LiUO2(SbO3) (space group P21/c), at 300 K | ML-r2SCAN | κL (isotopically pure): 2.95 W/(m·K)
monoclinic Ba2CaB2S6 (space group C2/m) | ML-HSE06 | estimated band gap: 2.92 eV
Cu3Se2/CdSe(000-1) interface | ML-r2SCAN | interfacial energy γ: 0.29 J m⁻²
tetragonal Mg4Rh5Sn (112) (space group P4/mmm) | ML-r2SCAN | surface energy σ: 1.75 J m⁻²
rhombohedral RbBa5LaSn2Te10 (space group R3) | ML-HSE06 | ε∞: 6.46
In(101) on Al2O3(01−12) (corundum structure) | ML-r²SCAN+rVV10 (remark: this method failed a lab check) | separation work: 0.62 J m⁻²
interface between Pd(111) and GaN(10−10) (wurtzite structure) | ML-r²SCAN+rVV10 with HSE06 band edges | electron barrier height: 1.77 eV
Tl6SrCl8 (space group Fm-3m) | ML-r²SCAN+rVV10 | estimated band gap: 3.17 eV
rhombohedral Ba2AsBr (space group R-3m) | ML-HSE06 | estimated band gap: 1.76 eV
trigonal Ca4As2O9 (space group P-3c1), at 300 K | ML-r2SCAN | κL (isotopically pure): 2.46 W/(m·K)
BiHg2Se4 (space group P4/nnc) | ML-r²SCAN+rVV10 | hole mass: 1.08 m_e
amorphous SiO2–HfO2 dielectric stack incorporating a layer of Ra–Mo–O with cation fractions of 75% Ra and 25% Mo | ML-r2SCAN (remark: a learned potential made the glass; this method failed a lab check; the HfO2 is largely crystalline) | Vth change: -1.029 V
hexagonal TaPt5 (11-21) (space group P6/mmm) | ML-r2SCAN | work function φ: 5.30 eV
Si-La-Ti-O-N glass (cation ratio Si:La:Ti = 68:25:7, N/(N+O) = 0.07) | an ML model of a learned potential | ρ_mass: 3.47 g/cm^3
orthorhombic KNa9In2O8 (space group Pnma) | ML-r2SCAN | average linear thermal expansion coefficient at 300 K: 21.5 10⁻⁶/K
trigonal Li4Ca2SiTe2 (space group P-3m1), neutral tellurium-site vacancy, Te-rich | ML-r2SCAN | defect formation enthalpy ΔHf: 4.36 eV
interface between TiN(001) and KCl(110) (rock salt structure) | ML-r²SCAN+rVV10 with HSE06 band edges | electron barrier height: 1.60 eV
BaTeSe2 (space group P-421m), (111) surface, from the bulk band edges | ML-HSE06 | ionization potential: 5.16 eV
monoclinic Li2CaP2O6 (space group C2/m) | ML-r2SCAN | hole mass: 1.68 m_e
orthorhombic LuLaTe3 (space group Pnn2) | ML-HSE06 | estimated band gap: 0.77 eV
trigonal Hf2Zr5B4N4 (space group P3m1) | ML-r2SCAN | bare plasma frequency ωpl: 3.37 eV
1L SnS supported on Cu(111) | ML-r²SCAN+rVV10 with HSE06 band edges (remark: this method failed a lab check) | electron barrier height: 0.90 eV
orthorhombic BeSiP2 (100) (space group C222), from the bulk band edges | ML-HSE06 | ionization potential: 6.08 eV
amorphous Se47P47Hf6 oxide | ML-r²SCAN+rVV10 (remark: a learned potential made the glass) | mass density ρm: 3.77 g/cm^3